ML estimates for known or invented materials

## MnBe3 (P4/mmm)
ML-r²SCAN results
saturation magnetization: 0.024 T

## CaZrNi2 (R-3m)
ML-r²SCAN results
saturation magnetization: 0.028 T